Neural-network predictions for real and hypothetical materials:

With ML-DFT-HSE06, we obtain for the (001) K$_3$Hg$_6$F$_{13}$ surface in Pmma (from the bulk band edges) a VBM depth below vacuum of 6.91 eV.
With ML-DFT-r2SCAN, we obtain for the (110) surface of Bi$_2$O$_2$(TeO$_4$) in Ccce (from the bulk band edges) a VBM depth below vacuum of 6.46 eV.
Calculations on the (0001) MgHfSe$_3$ surface in P6$_3$22 (from the bulk band edges) with ML-DFT-HSE06 yield a VBM depth below vacuum of 5.67 eV.
Calculations on the (331) NaBa$_2$ReO$_6$ surface in Fm$\bar{3}$m (from the bulk band edges) with ML-DFT-HSE06 yield a VBM depth below vacuum of 5.72 eV.
With ML-DFT-HSE06, we obtain for the (0001) Cd$_4$ScGaTe$_7$ surface in P6$_3$/mmc (from the bulk band edges) a VBM depth below vacuum of 5.51 eV.
Calculations on the (11$\bar{1}$) Cs$_2$SbZnF$_6$ surface in C2/m (from the bulk band edges) with ML-r2SCAN+U yield a VBM depth below vacuum of 4.01 eV.
With ML-r2SCAN+rVV10, we obtain for the (10$\bar{1}$) C$_{14}$H$_9$CuNO$_5$ surface in P2$_1$ (from the bulk band edges) a VBM depth below vacuum of 5.73 eV.
With ML-r2SCAN+rVV10, we obtain for the (100) ordered CaTlSnBr$_{2.5}$Cl$_{2.5}$ surface in C2 (from the bulk band edges) a VBM depth below vacuum of 6.01 eV.